Machine-learning estimates, not calculations

## diamond-cubic Ge, Sn_Ge-Zn_Ge
ML-HSE06 results
binding energy (positive if they attract) (Sn_Ge(0) + Zn_Ge(-2) + h⁺ → Sn_Ge–Zn_Ge(-1)): 0.1 eV

## 4H-SiC (P63mc), Sn on Si's site next to a vacancy of Si
ML-predicted HSE06 results
binding energy (positive if they attract) (between neutral defects): 0.15 eV

## alpha-Al2O3 (R-3c, No. 167), B_Al-O_i
surrogate HSE06 results
binding energy (positive if they attract) (B_Al(0) + O_i(0) → B_Al–O_i(0)): 0.95 eV

## beta-Si3N4, Sr_Si-V_N
surrogate HSE06 results
remark: shallow levels aren't counted
transition level above valence band (+3/+2): 0.14 eV

## B3 AlAs, C_Al-Ca_Al
ML-predicted HSE06 results
binding energy (positive if they attract) (C_Al(+1) + Ca_Al(0) → C_Al–Ca_Al(+1)): 0.73 eV

## polar orthorhombic HfO2 (Pca21, No. 29), Fe_Hf-W_Hf
estimated HSE06 results
binding energy (positive if they attract) (Fe_Hf(-2) + W_Hf(0) → Fe_Hf–W_Hf(-2)): 0.08 eV

## wurtzite AlN, B_Al-Mn_i
ML-estimated HSE06 results
remark: shallow levels aren't counted
transition level above valence band (+2/+1): 2.02 eV

## rock-salt MgO (Fm-3m, No. 225), migration of the Se interstitial, neutral charge state
ML-r²SCAN results
migration barrier: 1.17 eV

## wurtzite GaN (P63mc, No. 186), V_N-Li_i
estimated HSE06 results
remark: shallow levels aren't counted
transition level above valence band (+1/0): 2.41 eV

## diamond cubic Si (Fd-3m), W on Si's site next to interstitial Li
surrogate HSE06 results
binding energy (positive if they attract) (W_Si(+1) + Li_i(+1) → W_Si–Li_i(+2)): -0.22 eV

## cubic gallium arsenide, substitutional bromine on the arsenic site next to carbon in an interstitial position
ML-predicted HSE06 results
binding energy (positive if they attract) (Br_As(0) + C_i(0) → Br_As–C_i(0)): 1.31 eV

## α-quartz SiO2 (P3221, No. 154), Al_Si-Be_Si
ML-HSE06 results
binding energy (positive if they attract) (between neutral defects): 1.42 eV